crystal  space group  functional  remark  result
Nb₆C₅ (110) with a CaS (100) overlayer  -  ML-r2SCAN+rVV10  this method failed a lab check  ideal work of separation (W_sep) 1.36 J/m²
SrPdSe  #129  ML-r2SCAN+rVV10, from the Fermi surface  -  mean intraband plasma frequency 0.69 eV
film of Cr (110) on La₂O₃ (0001)  -  ML-r2SCAN+rVV10 with HSE06 band edges  -  n-SBH 1.09 eV
Fm-3m Co2FeAl(100) on R-3m KPrTe2(10-11), fit 2  -  ML-r2SCAN+rVV10 with HSE06 band edges  this method failed a lab check; 4f levels left out  n-SBH 0.43 eV